Machine-learning estimates, not calculations

Task: estimate the surrogate r²SCAN+rVV10 result for the CsCl-type ThTe(110)/tetragonal Ni$_3$P(110) interface.
Answer: work of separation (WoS) 2.4 J m-2

Task: estimate the surrogate r²SCAN+rVV10 result for P42/nmc Nb4O5(100) on Fm-3m ErAs(100).
Answer: work of separation (WoS) 2.3 J m-2

Q: What does surrogate r²SCAN+rVV10 give for the fcc Au(111)/cubic K$_2$Pt(111) interface (remark: this method failed a lab check: work of separation)?
A: The work of separation (WoS) is 0.7 J m-2.

Q: What does surrogate r²SCAN+rVV10 give for the orthorhombic CrB(111)/monoclinic TaS$_3$(10-1) interface?
A: The work of separation (WoS) is 0.7 J m-2.